According to ML-r2SCAN, the (001) facet of Be2Si2SbP3 (C2) has an ionization potential of 5.0 eV.

At the ML-r2SCAN+rVV10 level, the (010) facet of Ga5AsO6 (Cmc21) shows an ionization potential of 6.4 eV.

At the ML-r2SCAN level, the (021) facet of Ca2ZnHgO4 (Pmmn) shows an ionization potential of 4.7 eV.

At the ML-r2SCAN+U level, the (021) facet of MgCo2V2O8 (Pm) shows an ionization potential of 6.9 eV.

According to ML-r2SCAN, the (2-1-12) surface of BaMo2O4(AsO4)2 (P312) has an ionization potential of 7.9 eV.

At the ML-r2SCAN level, the (0001) facet of PtS2 (P-3m1) shows an ionization potential of 5.9 eV.

At the ML-r2SCAN level, the (001) surface of Li8Hf3ZrTe12 (P2) shows an ionization potential of 4.3 eV.

At the ML-r2SCAN+rVV10 level, the (111) facet of CsTaN2 (Fd-3m) shows an ionization potential of 2.7 eV.

At the ML-r2SCAN+rVV10 level, the (100) facet of Cs4SnTe4 (P-43m) shows an ionization potential of 3.9 eV.

At the ML-r2SCAN level, the (110) surface of BePt2S3 (C2) shows an ionization potential of 5.8 eV.

According to ML-r2SCAN, the (10-10) facet of Y3AgGeS7 (P63) has an ionization potential of 5.9 eV.

At the ML-r2SCAN level, the (10-14) facet of UB6O12 (R-3) shows an ionization potential of 7.7 eV.

At the ML-r2SCAN+rVV10 level, the (10-1) facet of Li2SnGeI3Br3 (P21/m) shows an ionization potential of 6.2 eV.

According to ML-r2SCAN, the (001) facet of NaCrGeO4 (P21/m) has an ionization potential of 2.3 eV.

According to ML-r2SCAN+rVV10, the (01-12) facet of KAc2SbTe2 (P-3m1) has an ionization potential of 4.1 eV.

According to ML-r2SCAN, the (100) facet of Y3Sb5O12 (I-43m) has an ionization potential of 5.0 eV.

At the ML-r2SCAN level, the (102) surface of Sr6Tl2Si3B2O18 (I-4) shows an ionization potential of 5.1 eV.

At the ML-r2SCAN+rVV10 level, the (40-1) facet of Sr3Ni7BrF25 (C2/c) shows an ionization potential of 7.5 eV.

At the ML-r2SCAN+rVV10 level, the (0001) facet of TiGe2N4 (P-3m1) shows an ionization potential of 6.6 eV.

At the ML-r2SCAN level, the (11-20) facet of GeSi (P63mc) shows an ionization potential of 5.0 eV.

According to ML-r2SCAN, the (100) surface of C2TiO4 (Pba2) has an ionization potential of 7.2 eV.

According to ML-r2SCAN, the (001) facet of C15H10O2 (P-1) has an ionization potential of 5.2 eV.

At the ML-r2SCAN level, the (100) facet of RbLi2VS4 (I-42m) shows an ionization potential of 6.3 eV.

According to ML-r2SCAN, the (011) facet of Sn2TeS (P21/m) has an ionization potential of 4.6 eV.

At the ML-r2SCAN level, the (010) facet of Cu2HgBSe3Cl (Pmn21) shows an ionization potential of 5.2 eV.

At the ML-r2SCAN+U+rVV10 level, the (10-10) surface of YCr(PO4)2 (P-3m1) shows an ionization potential of 7.6 eV.

According to ML-r2SCAN, the (100) facet of CdPuF6 (Fm-3m) has an ionization potential of 7.6 eV.

According to ML-r2SCAN, the (001) facet of Na3InSb2 (Ibam) has an ionization potential of 3.3 eV.

According to ML-r2SCAN+rVV10, the (100) facet of CuZnGaS3 (P21) has an ionization potential of 5.4 eV.

At the ML-r2SCAN+U level, the (011) surface of Ba2NiTeO6 (P21/c) shows an ionization potential of 4.8 eV.

At the ML-r2SCAN level, the (11-20) facet of RbBaTiTaO6 (R3m) shows an ionization potential of 6.2 eV.

According to ML-r2SCAN, the (201) facet of In4Sn2TaSbO13 (C2) has an ionization potential of 5.6 eV.